# Surrogate-model predictions

Task: estimate the ML-DFT-r2SCAN result for monoclinic ScTi3N4 (P2/c, #13).
Answer: predicted band gap 0.00 eV

Q: What does ML-DFT-r2SCAN give for tetragonal SrGd2Al2O7 (I4/mmm, #139) (remark: without LO-TO splitting)?
A: The highest zone-center phonon is 746 cm-1.

Task: estimate the ML-DFT-HSE06 result for the O self-interstitial (O_i) in trigonal ordered Sn0.75Si0.25O2 (P3_221, #154) (remark: further charges may be stable).
Answer: transition level above valence band (+1/0) 1.53 eV

Task: estimate the ML-DFT-r2SCAN result for MgBe3NOF9 (P3c1).
Answer: predicted band gap 2.89 eV

Task: estimate the ML-DFT-r2SCAN result for Pt3Ca on amorphous HfO2 (remark: a learned potential made the glass; this method failed a lab check).
Answer: effective work function 4.04 eV

Q: What does ML-DFT-HSE06 give for monoclinic Cs3NaInO5 (P2_1, #4)?
A: The predicted band gap is 2.24 eV.

Task: estimate the ML-r2SCAN+rVV10 result for Y2C3(100) [I-43d] on MgF2(100) [P4_2/mnm] (remark: this method failed a lab check).
Answer: work of separation 0.75 J/m²

Q: What does ML-r2SCAN+rVV10 give for amorphous W79Ti21 oxide (remark: a learned potential made the glass)?
A: The Young's modulus is 43.4 GPa.